| Crystal | Space group | Method | Result |
|---|---|---|---|
| Th2NiRhS6 | Pmma | ML-r²SCAN+rVV10 | magnitude of the spin polarization at the Fermi level 1.5 % |
| Y2Ni3ZnSn4 | P-4m2 | ML-r²SCAN | product of electrical resistivity ρ and carrier mean free path λ 15.9 ×10⁻¹⁶ Ω m² |
| TaPt$_2$S$_3$ | #11 | ML-r²SCAN+rVV10 | product of electrical resistivity ρ and carrier mean free path λ 32.9 ×10⁻¹⁶ Ω m² |
| OPd2SiSb | P4/nmm | ML-r²SCAN | ε″ (interband, 2 eV) 12.5 |